Machine-learning estimates, not calculations

Within ML-predicted r2SCAN+rVV10, Fd-3m ZrW2(111) on Pm-3m PdCu3(111) is found to have a work of interfacial separation of 4.42 J/m².

R-3m RbTmS2(10-11) on P4/mmm K2PtCl4(111) was studied in ML-predicted r2SCAN+rVV10, where its work of interfacial separation equals 0.54 J/m².

Within ML-predicted r2SCAN+rVV10, MgGeN2 (010) deposited on CdP2 (100) is found to have a work of interfacial separation of 1.38 J/m².

Within ML-predicted r2SCAN+rVV10, fcc Co (111) deposited on BP (110) (remark: this method failed a lab check: work of separation) is found to have a work of interfacial separation of 3.05 J/m².

Within ML-predicted r2SCAN+rVV10, LaGa2 (10-11) deposited on CuAl2 (110) is found to have a work of interfacial separation of 1.97 J/m².

LaPb3 (110) deposited on Ta4N5 (001) was studied in ML-predicted r2SCAN+rVV10, where its work of interfacial separation equals 1.5 J/m².

Within ML-predicted r2SCAN+rVV10, Hf (10-11) deposited on CuTe (001) is found to have a work of interfacial separation of 2.07 J/m².

Au (100) deposited on TaSb2 (20-1) was studied in ML-predicted r2SCAN+rVV10, where its work of interfacial separation equals 1.73 J/m².

Within ML-predicted r2SCAN+rVV10, the Tl (0001)/GaN (10−10) interface (remark: this method failed its lab check) is found to have a work of separation (WoS) of 0.85 J/m².

Within ML-predicted r2SCAN+rVV10, the CuZn (110)/tetragonal zirconia-type HfO2 (001) interface (remark: this method failed a lab check: a work of adhesion's change between two substrates) is found to have a work of separation (WoS) of 0.88 J/m².

Within ML-predicted r2SCAN+rVV10, B13C2 (01-12) deposited on SnO (001) (remark: this method failed a lab check: work of separation) is found to have a work of interfacial separation of 2.2 J/m².

Within ML-predicted r2SCAN+rVV10, P63/mmc NiSb(0001) on P63/mmc Tm(0001) is found to have a work of interfacial separation of 3.81 J/m².

Ni3S2 (10-11) deposited on ScAl3 (110) was studied in ML-predicted r2SCAN+rVV10, where its work of interfacial separation equals 2.16 J/m².

R-3m PdCoO2(0001) on R-3m Ca2PI(0001) was studied in ML-predicted r2SCAN+rVV10 (remark: this method failed a lab check: work of separation), where its work of interfacial separation equals 0.91 J/m².

Within ML-predicted r2SCAN+rVV10, Nb3Si2 (111) deposited on VIr3 (100) is found to have a work of interfacial separation of 5.09 J/m².

TaIr3 (100) deposited on ZnSnAs2 (100) was studied in ML-predicted r2SCAN+rVV10 (remark: this method failed a lab check: work of separation), where its work of interfacial separation equals 3.3 J/m².

Within ML-predicted r2SCAN+rVV10, CaP (10-10) deposited on Ca3WO6 (10-1) is found to have a work of interfacial separation of 2.06 J/m².

I4/mcm Cr5B3(101) on R-3m LiCoO2(10-14) was studied in ML-predicted r2SCAN+rVV10 (remark: this method failed a lab check: work of separation), where its work of interfacial separation equals 3.1 J/m².

Within ML-predicted r2SCAN+rVV10, Ho (0001) deposited on Sc3InN (111) is found to have a work of interfacial separation of 2.78 J/m².

Pnma PtSi(011) on R-3m LiCoO2(0001) was studied in ML-predicted r2SCAN+rVV10 (remark: this method failed a lab check: work of separation), where its work of interfacial separation equals 0.79 J/m².

NbGa3 (001) deposited on CuBSe2 (110) was studied in ML-predicted r2SCAN+rVV10 (remark: this method failed a lab check: work of separation), where its work of interfacial separation equals 0.94 J/m².

hexagonal C (0001) deposited on Hf (10-11) was studied in ML-predicted r2SCAN+rVV10, where its work of interfacial separation equals 1.26 J/m².

Within ML-predicted r2SCAN+rVV10, Co2Si (100) deposited on PdTe (0001) is found to have a work of interfacial separation of 3.15 J/m².

Within ML-predicted r2SCAN+rVV10, Na(110) on TiO2(101) (rutile structure) (remark: this method failed a lab check: a work of adhesion's change between two substrates) is found to have a work of separation (WoS) of 1.2 J/m².